Predictions of a model fitted to DFT for materials that may not exist:

[ML-r²SCAN] NaLiMgGe (space group F4̄3m, cubic): mean atomic volume = 19.3 Å³/atom
[ML-r²SCAN] ordered SrMg₀.₅Cd₀.₅Mo₂O₈ (space group I4̄m2, tetragonal): polaronic electron mass = 6.6 m_0